We used a machine-learned model to estimate what the named method would give for every value below; these are not calculations or measurements. Some random noise has been added.

For a single Sr atom replacing Ge and Nb on the Ge sublattice on neighbouring sites in germanium, we find the estimated HSE06 neutral-pair binding energy to be 3.0 eV.
Density functional theory with estimated HSE06 puts the neutral-state binding energy for a pair of adjacent defects in SiGe, ordered as zinc blende (the real alloy is random) comprising interstitial Li and a single S interstitial at about 0.7 eV.
Property: trap binding energy (last interstitial only, all species neutral, positive if trapped); system: interstitial W bound to a dopant-vacancy complex of composition Bi3V in Si; estimated HSE06 value: 1.6 eV.
Note on a vacant site bordered by one Sn and two Be in substitutional positions in Ge (Fd-3m): total neutral-cluster binding energy with estimated HSE06 is 2.1 eV.
The pair binding energy (energy of the isolated neutral defects minus that of the neutral pair) that estimated HSE06 assigns to a defect pair in silicon with the Pd_i defect next to substitutional Re is about 2.1 eV.
What does estimated HSE06 give for the neutral-pair binding energy of a complex of an interstitial W atom and the Nb-on-Ge substitution at nearest-neighbour separation in SiGe? 1.4 eV.
For substitutional W on the Si site next to the Cu_Ge substitutional defect in SiGe (F-43m), the estimated HSE06 pair binding energy (energy of the isolated neutral defects minus that of the neutral pair) is 1.1 eV.
The estimated HSE06 data give the neutral binding energy (referenced to the two isolated neutral defects, positive if pairing is favoured) for the first-neighbour pair formed by substitutional Cu on the Ge site and a single Au atom replacing Si in SiGe, ordered as zinc blende (the real alloy is random) as 0.9 eV.
Next is C on the Ge sublattice as a nearest neighbour of Be on a host lattice site in Ge (Fd-3m), where estimated HSE06 puts the pair dissociation energy (energy needed to split the neutral pair into isolated neutral defects) at 0.3 eV.
With the estimated HSE06 functional, the pair binding energy (neutral charge states, negative if unbound) for the Co-on-Si substitution directly beside Sb substituting for Si in SiGe, ordered as zinc blende (the real alloy is random) works out to 0.92 eV.
The estimated HSE06 data give the neutral binding energy (referenced to the two isolated neutral defects, positive if pairing is favoured) for the nearest-neighbour pair of S on the Si sublattice and a single Ga atom replacing Si in silicon as about 2.2 eV.
If you need the association energy (energy released on pairing, with all species neutral) for W substituting for Si and interstitial B side by side in Si, estimated HSE06 gives about 4.2 eV.
Result for substitutional Se directly beside interstitial Sc in silicon, estimated HSE06 level, neutral-pair binding energy (positive when the pair is more stable than its separate neutral parts): 0.61 eV.
